Predictions of a model fitted to DFT for possibly hypothetical materials.

Calculations on Si(111) with a Pd2As overlayer with ML-r²SCAN yield an interface energy of -0.36 J/m².
With ML-r²SCAN, we obtain for InGaP2(110) with a Zr2Pd overlayer an interface energy of -0.80 J/m².
With ML-r²SCAN, we obtain for InGaAs2(110) with a NbRh overlayer an interface energy of 0.55 J/m².
Calculations on β-Ga2O3(100) with a ZrZn overlayer with ML-r²SCAN yield an interface energy of -2.80 J/m².
With ML-r²SCAN, we obtain for 4H-SiC(000-1) with an Au5Sn overlayer an interface energy of 1.13 J/m².
Calculations on CoSi on BeTe(001) with ML-r²SCAN yield an interface energy of 2.08 J/m².
With ML-r²SCAN, we obtain for α-Ga2O3(0001) with a CuGa2 overlayer an interface energy of 1.00 J/m².
Calculations on Zr3Ir on BP(001) with ML-r²SCAN yield an interface energy of 0.19 J/m².
With ML-r²SCAN, we obtain for LaRu2 on InAs(110) an interface energy of -1.33 J/m².
With ML-r²SCAN, we obtain for 3C-SiC(100) with a Sc5Si3 overlayer an interface energy of 1.85 J/m².
Calculations on α-Ga2O3(0001) with a GdB6 overlayer with ML-r²SCAN yield an interface energy of -2.86 J/m².
Calculations on CdTe(110) with a Sc5Sn3 overlayer with ML-r²SCAN yield an interface energy of -0.40 J/m².
With ML-r²SCAN, we obtain for ZnO(10-10) with a Sn overlayer an interface energy of 0.75 J/m².
Calculations on InAlP2(001) with a Sm overlayer with ML-r²SCAN yield an interface energy of -3.09 J/m².
Calculations on 3C-SiC(100) with a LaOs2 overlayer with ML-r²SCAN yield an interface energy of 1.14 J/m².
With ML-r²SCAN, we obtain for Si(100) with an YPt2 overlayer, with segregated Pt an interface energy of -0.28 J/m².
Calculations on Sc5Sn3 on AlN(0001) with ML-r²SCAN yield an interface energy of 1.51 J/m².
Calculations on AlGaN2(10-10) with a Eu overlayer with ML-r²SCAN yield an interface energy of -0.15 J/m².
With ML-r²SCAN, we obtain for HfRh3 on Si(110), with segregated Pt an interface energy of -1.20 J/m².
Calculations on Li on InGaP2(001) with ML-r²SCAN yield an interface energy of -2.67 J/m².
With ML-r²SCAN, we obtain for MoNi4 on AlSb(110) an interface energy of 0.44 J/m².
With ML-r²SCAN, we obtain for BP(001) with an Er3Si5 overlayer an interface energy of 0.63 J/m².
Calculations on Sn on c-BN(001) with ML-r²SCAN yield an interface energy of 4.62 J/m².
Calculations on ZnO(000-1) with a Pd2Ga overlayer with ML-r²SCAN yield an interface energy of 1.35 J/m².